compound, space group, case, theory, surface energy per unit area [J m⁻²]
BiMn₆S₄, "Cmcm, #63", (001) surface plane, ML-r2SCAN+rVV10, 0.70
Mg₁₀Bi₂Te₇, "Imm2, #44", (112) surface plane, ML-r2SCAN+rVV10, 0.47